These calculated values have been blurred a little, so none is exact

When a complex of Al on the Zr site and Ca at a Zr site in m-ZrO2 is calculated with approximate HSE06 (remark: the host may rearrange around Al_Zr–Ca_Zr(0); the host may rearrange around Ca_Zr(0)), the energy released by the reaction Al_Zr(0) + Ca_Zr(0) → Al_Zr–Ca_Zr(0) is 1.19 eV.
When Sn on interstitial sites, q = +2 in SiGe (ordered zinc-blende) is calculated with approximate HSE06 (remark: In r2SCAN, at the highest saddle, a mostly empty level lies below the host's valence edge, so the defect may not quite hold this charge there; At the highest saddle the closed shell isn't the lowest electronic state), the migration energy (in all three dimensions) is 1.31 eV.
When the Al_Si substitutional defect next to the O-on-N substitution in orthorhombic Si2N2O is calculated with approximate HSE06 (remark: the host may rearrange around Al_Si–O_N(-2)), the transition level above valence band (0/-2) is 5.68 eV.
We ran approximate HSE06 on one O atom in an interstitial position and interstitial N side by side in 4H-SiC (space group P63mc) (remark: N_i–O_i can rearrange into a lower defect; the host may rearrange around N_i–O_i(+1)) and found that its thermodynamic +2/+1 level above the valence band is 0.7 eV.
When the As monovacancy as a nearest neighbour of Si substituting for Al in zinc-blende AlAs is calculated with approximate HSE06 (remark: Si_Al–v_As can rearrange into a lower defect), the reaction energy gain for Si_Al(+1) + v_As(-1) + e⁻ → Si_Al–v_As(-1) is 0.91 eV.
We ran approximate HSE06 on Se in place of one As atom paired with a missing Ga atom in zinc-blende GaAs (remark: v_Ga can rearrange into a lower defect) and found that its binding energy (positive if they attract) (Se_As(+1) + v_Ga(-2) → Se_As–v_Ga(-1)) is 1.15 eV.
When a complex of a boron vacancy and a missing nitrogen atom in cubic BN is calculated with approximate HSE06, the +1/0 level relative to the VBM is 1.44 eV.
We ran approximate HSE06 on W on In's site in crystalline InGaZnO4, with Ga and Zn ordered in rows and found that its +2/+1 level relative to the VBM is 2.27 eV.
We ran approximate HSE06 on Si on Hf's site next to Sr on Hf's site in monoclinic HfO2 and found that its binding energy (attraction positive) for Si_Hf(0) + Sr_Hf(-2) → Si_Hf–Sr_Hf(-2) is 0.75 eV.
We ran approximate HSE06 on the La_Hf-H_i complex in HfZrO4 (space group Pc) (an ordered alloy) and found that its binding energy (positive if they attract) (La_Hf(0) + H_i(+1) → La_Hf–H_i(+1)) is 0.54 eV.
When Ge on Si's site next to Hf on Si's site in β-Si3N4 (space group P63/m) is calculated with approximate HSE06, the binding energy with pair and constituents neutral is 0.17 eV.
When a nearest-neighbor pair of Ti on the Mg site and a N_O substitution in MgO (space group Fm-3m) is calculated with approximate HSE06, the energy lowering upon pairing, N_O(-1) + Ti_Mg(0) → N_O–Ti_Mg(-1) is 0.32 eV.